Neural-network predictions for materials that may not exist (not calculations):

Calculations on orthorhombic Ta3Ru6Au2 (Aem2) with ML-r2SCAN+rVV10 (remark: without LO-TO splitting) yield a top zone-centre optical mode of 247 cm^-1.

Calculations on LaZn5 deposited on CdS (10-10) with ML-r2SCAN with HSE06 band edges (remark: this method failed a lab check) yield an n-type Schottky barrier of -0.12 eV.

Calculations on hexagonal Zr3Zn3InGaNi4 (P-62m) with ML-DFT (PBEsol) yield a ρ(300 K) of 63 uOhm cm.

Calculations on the amorphous ZrO2–largely disordered WMg interface, with 2 O/nm² at the interface with ML-r2SCAN meta-GGA (remark: a learned potential made the glass) yield a W_sep (unrelaxed) of 3.77 J/m^2.

Calculations on glassy tin-niobium-germanium-selenium (23 at.% Sn, 19 at.% Nb, 36 at.% Ge and 22 at.% Se) with ML-r2SCAN meta-GGA (remark: a learned potential made the glass) yield a static relative permittivity of 26.7.

Calculations on monoclinic LiAg2VO4 (Cc) with ML-r2SCAN meta-GGA yield a ΔHf of -1.66 eV per atom.

With ML-HSE06 hybrid DFT, we obtain for triclinic Cu2ZnSiS4 (P-1) an estimated band-gap energy of 2.78 eV.

Calculations on orthorhombic SrMg5Al2 (Immm) with ML-r2SCAN meta-GGA yield an unscreened plasma frequency of 4.57 eV.

With ML-r2SCAN+rVV10, we obtain for a F-43m GaAs (110)/Pn-3m Cu2O (110) stack (remark: this method failed a lab check) a work of separation of 1.13 J/m^2.

With ML-r2SCAN meta-GGA, we obtain for a neutral O vacancy (V_O) in tetragonal Sc2Zn6Th2O6S7 (P-4m2) (O-rich growth conditions) an energy of formation of 6.93 eV.

Calculations on orthorhombic LuBiO4 (Cmmm) with ML-r2SCAN+rVV10 yield a G-modulus of 69 GPa.

With ML-r2SCAN meta-GGA, we obtain for the amorphous Al2O3–AlSc interface (remark: a learned potential made the glass; this method failed a lab check) a Φm,eff of 3.54 eV.